Bi₈Ba₂Se₇S₇ (C2/c) | ML-r2SCAN + spin-orbit coupling | valence-band spin splitting 0.0 meV
BiTlLi₂Cl₆ (R-3) | ML-r2SCAN + spin-orbit coupling | valence-band spin splitting 0.0 meV
ReNa₅N₄ (Pmmn) | ML-r2SCAN + spin-orbit coupling | valence-band spin splitting 0.0 meV
La2TiO5 (Cmc21) | ML-r2SCAN + spin-orbit coupling | valence-band spin splitting 1.7 meV
Te6Pb6W2Se3 (P-1) | ML-r2SCAN + spin-orbit coupling | valence-band spin splitting 0.0 meV
InGa3Te6 (I-42m) | ML-r2SCAN + spin-orbit coupling | valence-band spin splitting 0.0 meV
RuAsP (P2/m) | ML-r2SCAN + spin-orbit coupling | valence-band spin splitting 0.0 meV
C₈H₈Cl₃N₃O₄Se₂ (P-1) | ML-r2SCAN + spin-orbit coupling | valence-band spin splitting 0.0 meV